Tl in Ag at 600 K by ML-r²SCAN → segregation free energy at grain boundaries (ΔF_seg) -0.24 eV
amorphous zirconium aluminum oxynitride (Al/(Zr+Al) = 0.25, N/(N+O) = 0.27) by ML-r²SCAN+rVV10 (remark: a learned potential made the glass) → per-atom formation energy -2.98 eV per atom